crystal, space group, theory, remark, predicted bandgap [eV]
Mn4Zn2Fe2BC, P4mm, ML-HSE, -, 0.0
CaZr4Se8, R-3m, ML-HSE, -, 0.0
HfSiGeN4, Pnma, ML-G0W0 with spin-orbit coupling, -, 3.6
Tl4Ag2VPS8, F222, ML-HSE, -, 1.5
KPb2UF8, R-3m, ML-HSE, -, 2.3
Zr2S2O, Pnma, ML-GW (G0W0@r2SCAN), -, 0.5
CrNiF5, C2/c, ML-HSE, -, 4.7
Tl2BaCr2O8, R-3m, ML-HSE, -, 3.5
YGa3O6, Cmcm, ML-G0W0 with spin-orbit coupling, -, 5.1
ZnNiGeO4, P4_122, ML-HSE, -, 3.7
BeSeO4, P21/c, ML-DD-r2SCANH with spin-orbit coupling, -, 8.5
Rb2ZrGeTe4, P2/m, ML-HSE, -, 0.6
In3GaSiSe6, P-1, ML-HSE, -, 1.4
MgSc11O18, P1, ML-HSE, -, 0.7
Rb2MgAgPb2F9, P2_1/c, ML-HSE, -, 5.1
GeNb3Te6, Pnma, ML-HSE, -, 0.0
Li2CdCl4, Pnma, ML-evGW0, -, 7.2
TbMgAsO, R-3m, ML-HSE, 4f levels left out, 1.8
LiAlO2, I41/amd, ML-HSE, -, 8.3
FeO(SO4), C2/c, ML-HSE, -, 1.4
Cu2GeTe2S, Cmc2_1, ML-HSE, -, 0.5
Rb2MgAl2O5, R3m, ML-GW (G0W0@r2SCAN), -, 6.3
GdCo4Ag, F-43m, ML-HSE, -, 0.0
CaBCN3, P6_3/m, ML-HSE, -, 4.2